compound; symmetry; system; theory; remark; result
monoclinic NaZr2S4; Cm, no. 8; -; ML-r2SCAN meta-GGA; -; plasma frequency 2.36 eV
hexagonal LaY2As2P(11-20); P63/mmc, no. 194; -; ML-r2SCAN+rVV10; -; surface energy 1.28 J/m2
hexagonal diiron boride; P63/mmc, no. 194; -; ML-r2SCAN, quasi-harmonic to first order; -; mean linear thermal expansion at 300 K by r2SCAN 8.9 10⁻⁶/K
Os(0001) bonded to ThO2(111); -; -; ML-r2SCAN+rVV10 with HSE06 band edges; -; electron barrier 2.70 eV
glassy Si17.6Zn13.7In7.8O60.8; -; -; ML-r2SCAN+rVV10; a learned potential made the glass; formation energy -2.33 eV/atom
TiNb7Mo7N16; Pnma; -; ML-r2SCAN meta-GGA; -; shear modulus 206 GPa
SrCoNiMo2S2O15; P21/c; Sr migration by the vacancy mechanism, charge: 2, path: the easiest; ML-HSE06 on a learned potential's paths; -; migration barrier 2.20 eV
AuIn2(111)/ML PtS2 junction; -; -; ML-r2SCAN+rVV10 with HSE06 band edges; this method failed a lab check; electron barrier 0.81 eV